ML estimates for possibly hypothetical materials (not first-principles results):

Compound  Space group  System  Functional  Remark  Result
CaCd9SnBr16Cl4  P3  -  ML-r2SCAN+rVV10  -  hole mass 3.3 m0
scandium orthoniobate  Pnc2  vacant oxygen site  ML-r2SCAN with HSE06 band edges  further charges may be stable  (0/+) thermodynamic transition level above the valence band edge 4.07 eV
LaAgSe2  P2_1/c  selenium-site nitrogen  ML-hybrid DFT (HSE06)  further charges may be stable  (−/0) thermodynamic transition level above the valence band edge 0.03 eV
cubic carbon(110) with a titanium trialuminide (112) overlayer, fit 2  -  -  ML-r2SCAN+rVV10 with HSE06 band edges  this method failed a lab check  φBn 4.32 eV
MgGa2SiP4  I-4  temperature: 300  ML-DFT (r2SCAN)  -  direction-averaged phonon thermal conductivity of the isotopically pure crystal at 300 K from the Boltzmann transport equation with r2SCAN 30.9 W/(m·K)
CdSbP  Pna2_1  (110) face  ML-r2SCAN+rVV10  -  E_vac − E_VBM 4.71 eV
ErAu2/beryllium telluride (110) contact  -  -  ML-DFT (r2SCAN)  -  energy per unit interface area 0.13 J/m2
amorphous SiO2/HfO2 gate stack with 10.9×10¹⁴ cations/cm² in its 50% B–50% Ca oxide dipole layer  -  -  ML-DFT (r2SCAN)  a learned potential made the glass; this method failed a lab check; the HfO2 is largely crystalline  shift in threshold voltage -0.605 V